## La6AgHf8 in Fm-3m
ML-r²SCAN+rVV10 results
reflectance (λ = 550 nm): 61.2 %

## MoTiB in #62
ML-DFT-r2SCAN results
spin-orbit-corrected cohesive energy E$_{coh}$: 6.10 eV/atom

## interface of InP$_{0.9375}$As$_{0.0625}$ with Al$_{0.8125}$Ga$_{0.1875}$As$_{0.5}$Sb$_{0.5}$, coherently strained to (110)-oriented GaAs$_{0.375}$Sb$_{0.625}$
ML-HSE06 with spin–orbit coupling results
predicted E$_{g}$(Al$_{0.8125}$Ga$_{0.1875}$As$_{0.5}$Sb$_{0.5}$): 1.56 eV

## V$_{3}$SeI$_{3}$Br$_{4}$ in #61
ML-r²SCAN+U+rVV10 results
formation energy per atom including spin-orbit coupling: -0.85 eV/atom